## Ga(010) on an orthorhombic perovskite-structured LaInO₃(001) substrate
ML-r²SCAN+rVV10 with HSE06 band edges results
Schottky barrier Φn: 1.2 eV

## Pb(111) on an antifluorite-structured Li₂O(111) substrate
ML-r²SCAN+rVV10 with HSE06 band edges results
Schottky barrier Φn: 5.0 eV

## In(101) on an orthorhombic perovskite-structured NaTaO₃(001) substrate
ML-r²SCAN+rVV10 with HSE06 band edges results
Schottky barrier Φn: 0.0 eV

## Au(111) on an A-type sesquioxide-structured La₂O₃(0001) substrate
ML-r²SCAN+rVV10 with HSE06 band edges results
Schottky barrier Φn: 3.2 eV

## Cu(001) on Y2Si2O7(111) (thortveitite structure)
ML-r²SCAN+rVV10 with HSE06 band edges results
Schottky barrier Φn: 2.4 eV

## Rh(111) on an orthorhombic perovskite-structured SrSnO₃(001) substrate
ML-r²SCAN+rVV10 with HSE06 band edges results
Schottky barrier Φn: 0.6 eV

## Ta(110) on a Ti-terminated orthorhombic perovskite-structured CaTiO₃(010) substrate
ML-r²SCAN+rVV10 with HSE06 band edges results
Schottky barrier Φn: 0.3 eV

## Ta(110) on a scheelite-structured SrMoO₄(001) substrate
ML-r²SCAN+rVV10 with HSE06 band edges results
Schottky barrier Φn: 0.7 eV

## RuAl(110) on a β-NaFeO2-structured MgSiN₂(100) substrate
ML-r²SCAN+rVV10 with HSE06 band edges results
Schottky barrier Φn: 3.2 eV

## V(110) on BaO-ended BaSnO3(001) (cubic perovskite structure)
ML-r²SCAN+rVV10 with HSE06 band edges results
Schottky barrier Φn: -0.7 eV

## TiAl(101) on a zircon-structured YVO₄(110) substrate
ML-r²SCAN+rVV10 with HSE06 band edges results
Schottky barrier Φn: 0.3 eV

## Pd(111) on a zircon-structured YVO₄(110) substrate
ML-r²SCAN+rVV10 with HSE06 band edges results
Schottky barrier Φn: 0.8 eV

## V(110) on AlPO4(10−12) (berlinite structure)
ML-r²SCAN+rVV10 with HSE06 band edges results
Schottky barrier Φn: 2.8 eV

## Cr(110) on an orthorhombic perovskite-structured LaGaO₃(120) substrate
ML-r²SCAN+rVV10 with HSE06 band edges results
Schottky barrier Φn: 1.8 eV

## Y(0001) on a β-YF3-structured YF₃(010) substrate
ML-r²SCAN+rVV10 with HSE06 band edges results
Schottky barrier Φn: 2.6 eV

## V(110) on a trigonal boria-structured B₂O₃(011̄1) substrate
ML-r²SCAN+rVV10 with HSE06 band edges results
Schottky barrier Φn: 3.2 eV

## Li(110) on a rhombohedral perovskite-structured LaAlO₃(101̄4) substrate
ML-r²SCAN+rVV10 with HSE06 band edges results
Schottky barrier Φn: 0.6 eV

## Ti(0001) on a SrO-terminated cubic perovskite-structured SrTiO₃(001) substrate
ML-r²SCAN+rVV10 with HSE06 band edges results
Schottky barrier Φn: 0.0 eV

## Ru(0001) on a rhombohedral trifluoride-structured AlF₃(112̄0) substrate
ML-r²SCAN+rVV10 with HSE06 band edges results
Schottky barrier Φn: 2.3 eV

## Ni(001) on a C(111) (diamond type) substrate
ML-r²SCAN+rVV10 with HSE06 band edges results
Schottky barrier Φn: 4.0 eV

## RuAl(110) on a monoclinic tungsten trioxide-structured WO₃(1̄01) substrate
ML-r²SCAN+rVV10 with HSE06 band edges results
Schottky barrier Φn: 0.0 eV

## NiAl(110) on LaGaO3(120) (orthorhombic perovskite structure)
ML-r²SCAN+rVV10 with HSE06 band edges results
Schottky barrier Φn: 2.1 eV

## Ru(0001) on a SrO-terminated cubic perovskite-structured SrTiO₃(001) substrate
ML-r²SCAN+rVV10 with HSE06 band edges results
Schottky barrier Φn: 1.3 eV

## Pb(111) on an olivine-structured BeAl₂O₄(100) substrate
ML-r²SCAN+rVV10 with HSE06 band edges results
Schottky barrier Φn: 4.9 eV